LiNd2HO4 (space group Aea2), (110) face; ML-DFT (r2SCAN) (remark: 4f levels left out); E_vac − E_VBM 5.3 eV
Hf2Ni2InSb (space group I-42d), (102) face; ML-DFT (r2SCAN); E_vac − E_VBM 4.1 eV
Zn11BeW12O48 (space group C2/m), (110) face; ML-DFT (r2SCAN); E_vac − E_VBM 7.9 eV
Mn(NH3)2Br2 (space group C2/m), (001) face; ML-r²SCAN+U; E_vac − E_VBM 5.7 eV
SrHoScO4 (space group Pnma), (102) face; ML-DFT (r2SCAN) (remark: 4f levels left out); E_vac − E_VBM 4.9 eV
Sb3AsSe6 (space group P21/m), (10-2) surface; ML-r²SCAN+D4; E_vac − E_VBM 5.0 eV
Cs3KLa3ScS8 (space group P21/c), (100) surface; ML-r²SCAN+rVV10; E_vac − E_VBM 3.3 eV
C5H4O3N2S2 (space group P-1), (010) face; ML-r²SCAN+rVV10; E_vac − E_VBM 5.7 eV
GaRhO3 (space group C2), (111) face; ML-DFT (r2SCAN); E_vac − E_VBM 5.4 eV
CsLuMgTe3 (space group Cmcm), (010) face; ML-DFT (r2SCAN); E_vac − E_VBM 2.9 eV
Zn3SiGe2Sb3O9 (space group I41/amd), (101) surface; ML-r²SCAN+U; E_vac − E_VBM 5.2 eV
C8H7NO2S (space group P21/c), (100) face; ML-DFT (r2SCAN); E_vac − E_VBM 5.4 eV
E-type Ho2Si2O7 (space group Pnma), (001) face; ML-DFT (r2SCAN) (remark: 4f levels left out); E_vac − E_VBM 6.5 eV
NaSn2Br5 (space group I4/mcm), (001) face; ML-r²SCAN+rVV10; E_vac − E_VBM 6.2 eV
Na2P2S6 (space group P21/m), (10-2) face; ML-r²SCAN+rVV10; E_vac − E_VBM 6.0 eV
Bi2SnS4 (space group P2/m), (113) face; ML-r²SCAN+rVV10; E_vac − E_VBM 5.0 eV
Ni4In6O12S (space group I-43m), (110) face; ML-DFT (r2SCAN); E_vac − E_VBM 5.4 eV
CdGaSbS (space group R3m), (11-20) face; ML-r²SCAN+rVV10; E_vac − E_VBM 5.2 eV
Lu2Mo3O12 (space group C2/c), (13-3) surface; ML-DFT (r2SCAN); E_vac − E_VBM 8.0 eV
Ba8Zr3As4O24 (space group P-3m1), (0001) face; ML-DFT (r2SCAN); E_vac − E_VBM 4.7 eV
ThSe2 (space group Immm), (015) surface; ML-r²SCAN+rVV10; E_vac − E_VBM 5.9 eV
SrAlSiH (space group P3m1), (11-20) face; ML-r²SCAN+rVV10; E_vac − E_VBM 4.1 eV
K3NaGa4P4 (space group P-3m1), (20-21) surface; ML-DFT (r2SCAN); E_vac − E_VBM 2.7 eV
Na2ZnSnS4 (space group C2), (110) face; ML-DFT (r2SCAN); E_vac − E_VBM 5.2 eV
Ac2O3 (space group C2/m), (110) surface; ML-r²SCAN+rVV10; E_vac − E_VBM 4.4 eV
Mg2Cd7Sb16AsP (space group P63/mmc), (10-12) face; ML-r²SCAN+rVV10; E_vac − E_VBM 4.6 eV
O6N4 (space group P21/c), (10-2) face; ML-r²SCAN+D4; E_vac − E_VBM 7.8 eV
SrMgBiTaO6 (space group P21), (100) face; ML-DFT (r2SCAN); E_vac − E_VBM 6.1 eV
SnGaO3 (space group C2/m), (101) face; ML-DFT (r2SCAN); E_vac − E_VBM 6.1 eV
Cs4GeSiS6 (space group Cm), (40-1) face; ML-r²SCAN+rVV10; E_vac − E_VBM 4.1 eV
GdIn3O6 (space group Ia-3), (110) face; ML-DFT (r2SCAN); E_vac − E_VBM 5.7 eV
GeTaN3 (space group R-3m), (10-17) face; ML-DFT (r2SCAN); E_vac − E_VBM 6.0 eV